Surrogate-model predictions

fluorite CaF2, nearest-neighbor pair of substitutional Sn on the Ca sublattice and C at a Ca site / ML-predicted HSE06 / fixed-charge binding energy (q = -6): 1.05 eV
monoclinic HfO2, Sn on Hf's site next to interstitial N / ML-estimated HSE06 / stabilization energy of the pair in Sn_Hf(0) + N_i(+1) → Sn_Hf–N_i(+1): 0.26 eV
zinc-blende gallium arsenide, vanadium in an interstitial position paired with a Sn atom occupying a Ga lattice site / ML-predicted HSE06 / binding energy (positive if they attract) (Sn_Ga(+1) + vanadium_i(+2) → Sn_Ga–vanadium_i(+3)): -0.63 eV
crystalline InGaZnO4, with Ga and Zn ordered in rows, Ta substituting for In as a nearest neighbour of the Ga vacancy / ML-HSE06 / pair binding energy at total charge +2: 0.34 eV
4H-carborundum, titanium-on-silicon substitution paired with a vanadium-on-carbon substitution / ML-estimated HSE06 / complex binding energy (> 0 is attractive) for neutral defects: 0.76 eV
monoclinic ZrO2, Ge substituting for Zr paired with Si on the Zr site / surrogate HSE06 / binding energy for E_F pinned at the host's own trapped hole's level: 0.43 eV
α-quartz SiO2, C on O's site next to Y on Si's site / estimated HSE06 / binding energy of the -1 complex: 0.04 eV
beta-Si3N4 (P63/m), single Te atom replacing N next to La occupying one Si site / ML-estimated HSE06 / binding energy of the pair in charge state +2: 1.85 eV
diamond cubic Si, extra, interstitial carbon atom next to a copper interstitial / ML-HSE06 (remark: shallow levels aren't counted) / thermodynamic 0/-1 level above the valence band: 0.8 eV
fcc Ir, interstitial B / ML-r2SCAN / rate-limiting migration barrier: 1.29 eV
bixbyite In2O3, Be on In's site next to Ge on In's site / ML-HSE06 / energy released by the reaction Be_In(0) + Ge_In(+1) → Be_In–Ge_In(+1): 0.25 eV
α-Al2O3, K_i interstitial beside the O vacancy / surrogate HSE06 / fixed-charge binding energy for v_O(-1) + K_i(+1) → v_O–K_i(0): 2.32 eV
zinc-blende GaP, Ti at a site normally held by Ga and In occupying one Ga site side by side / ML-HSE06 / energy lowering upon pairing, In_Ga(0) + Ti_Ga(0) → In_Ga–Ti_Ga(0): 0.06 eV
wurtzite GaN, Mn on Ga's site next to Ti on Ga's site / estimated HSE06 (remark: shallow levels aren't counted) / ε(+1/0) above the valence band maximum: 1.14 eV
ZnS, Al atom at an interstitial site in charge state +1, zinc-blende / surrogate HSE06 / long-range migration barrier: 1.02 eV
Hf0.5Zr0.5O2 in hafnia's polar orthorhombic form, with Hf and Zr in alternate (001) planes, one W atom in place of a host Hf atom directly beside one Al atom in place of a host Zr atom / surrogate HSE06 / reaction energy gain for Al_Zr(-1) + W_Hf(+1) → Al_Zr–W_Hf(0): 0.39 eV
hafnon (HfSiO4), B_Hf-P_Si pair / ML-HSE06 / fixed-charge binding energy (q = -6): -0.65 eV
rock-salt MgO, 1NN complex of substitutional Mn on the Mg site with Ca substituting for Mg / ML-estimated HSE06 / association energy for Ca_Mg(0) + Mn_Mg(0) → Ca_Mg–Mn_Mg(0): 0.05 eV
diamond-cubic Ge (Fd-3m), first-neighbour pair formed by Zn on the Ge sublattice and P occupying one Ge site / ML-predicted HSE06 / energy lowering upon pairing, P_Ge(+1) + Zn_Ge(-2) → P_Ge–Zn_Ge(-1): 0.9 eV
ZnSe (F-43m), Pd in interstitial configuration [+1], zinc-blende / ML-r2SCAN / long-range migration barrier: 0.23 eV
w-AlN, Sn substituting for Al paired with a single P atom replacing Al at nearest-neighbour distance / ML-predicted HSE06 (remark: shallow levels aren't counted) / energy of the -1/-3 transition above the valence band top: 5.28 eV
wurtzite ZnO (P63mc), As on O's site next to K on Zn's site / ML-HSE06 (remark: shallow levels aren't counted) / energy of the +2/+1 transition above the valence band top: 1.06 eV
BAs (F-43m), migration of interstitial iodine, zinc-blende, charge +1 / surrogate r2SCAN / long-range migration barrier: 2.16 eV
A-type La2O3, complex of an extra, interstitial fluorine atom and a lithium interstitial / ML-predicted HSE06 (remark: shallow levels aren't counted) / energy of the 0/-2 transition above the valence band top: 5.19 eV